Surrogate-model predictions

With estimated r2SCAN, we obtain for Lu on interstitial sites in the +1 charge state in monoclinic ZrO2 a migration barrier of 2.28 eV.
With ML-HSE06, we obtain for a nearest-neighbor pair of Ti on the Zn site and Mg at a Zn site in wurtzite ZnO a binding energy (positive if they attract) (Mg_Zn(0) + Ti_Zn(+2) → Mg_Zn–Ti_Zn(+2)) of 0.03 eV.
With estimated HSE06, we obtain for a nearest-neighbor pair of a missing S atom and Se substituting for S in 2H-WS2 a binding energy (positive if they attract) (Se_S(0) + v_S(0) → Se_S–v_S(0)) of 0.02 eV.
Calculations on S on C's site next to interstitial Mn in cubic diamond (C) with estimated HSE06 yield a binding energy (positive if they attract) (S_C(+2) + Mn_i(+2) → S_C–Mn_i(+4)) of -3.36 eV.